compound & space group & method & electronic permittivity \\
\hline
TiP2S6 & R3 & ML-HSE06 & 6.64 \\
trigonal Mn$_2$CaC$_6$N$_6$ & P$\bar{3}$1m, No. 162 & ML-r2SCAN and HSE06 & 3.05 \\